Surrogate-model predictions

When hexagonal WC(11-20) on top of tetragonal TiH2(112) is calculated with ML-predicted r2SCAN+rVV10, the interfacial work of separation is 3.3 J/m².
We ran ML-predicted r2SCAN+rVV10 on Al(111) in contact with WC-terminated W2C(110) (remark: this method has passed no lab check, and failed one on pairs that react) and found that its interfacial work of separation is 3.42 J/m².
We ran ML-predicted r2SCAN+rVV10 on β-Mg2Si(111) on top of orthorhombic Sr2Nb2O7(010) and found that its interfacial work of separation is 1.02 J/m².
We ran ML-predicted r2SCAN+rVV10 on tetragonal MnIr(112) on top of tetragonal Nb4O5(100) and found that its interfacial work of separation is 3.63 J/m².
When anticotunnite Cs2S(100) on top of 4H SiC(11-20) is calculated with ML-predicted r2SCAN+rVV10, the interfacial work of separation is 0.54 J/m².
When monoclinic HfO2(11-1) on top of tetragonal InGaSb2(100) [zincblende (110)] is calculated with ML-predicted r2SCAN+rVV10, the interfacial work of separation is 0.47 J/m².
We ran ML-predicted r2SCAN+rVV10 on hexagonal NiAs(10-10) on top of 2H delafossite AgAlO2(10-10) (remark: this method failed a lab check: work of separation) and found that its interfacial work of separation is 0.45 J/m².
We ran ML-predicted r2SCAN+rVV10 on hexagonal YB2(10-11) on top of orthorhombic HfSi(110) and found that its interfacial work of separation is 2.67 J/m².
When anti-ThCr2Si2-type Gd2BiO2(101) on top of tetragonal Ba4As2O(101) is calculated with ML-predicted r2SCAN+rVV10 (remark: this method failed a lab check: work of separation), the interfacial work of separation is 1.14 J/m².
We ran ML-predicted r2SCAN+rVV10 on D03 LaMg3(110) on top of β-Ta2N(10-10) and found that its interfacial work of separation is 2.94 J/m².
When tetragonal WB(112) on top of cubic MgPd(100) is calculated with ML-predicted r2SCAN+rVV10, the interfacial work of separation is 3.72 J/m².
We ran ML-predicted r2SCAN+rVV10 on orthorhombic Ta5B6(010) on top of hexagonal Ti2AlC(0001) and found that its interfacial work of separation is 5.72 J/m².